Compound & Symmetry & Case & Theory & Electron affinity [eV] \\
\hline
Cr1 F8 V1(3 0 $\bar{1}$) slab & P2 & from the bulk band edges & ML-DFT-HSE06 & 7.30 \\
Li2HfCu2GeS6 & Fm-3 & (111) surface, from the bulk band edges & ML-DFT-HSE06 & 3.78 \\